Estimates, from a fitted model

For each compound: ML-estimated highest optical mode frequency [cm⁻¹]; ML-estimated atomic volume [Å³]; ML-estimated Debye temperature [K]
Ca0.94Mg0.06Si2Ga2O8 = 1047, 13.20, 463
CrTeBr = 267, 26.4, 194
TiFeBi₀.₇Nd₀.₃PbO₆ = 719, 12.77, 339
Al₂N₃ = 901, 9.27, 979
Ca₁₁Lu₂Ti₂N₁₂ = 730, 15.79, 459
KZn₀.₉₉Co₀.₀₁F₃ = 424, 13.30, 437
LiCuF₃ = 619, 10.24, 419
As₃I₂O₂ = 737, 26.3, 161
ClLi7N2 = 680, 12.07, 610
Hg₅Tl₁₀Br₁₆I₄ = 181, 34.1, 95.5
Yb₃Ga₅O₁₂ = 772, 11.39, 507
Cs₂NaAlH₆ = 1375, 17.07, 271
Cs₂Ge₃ = 264, 35.6, 152
Ag₇Se₄ = 189, 20.5, 166
Gd₂CrO₆ = 909, 13.09, 361
CaCu2OsO6 = 740, 11.26, 376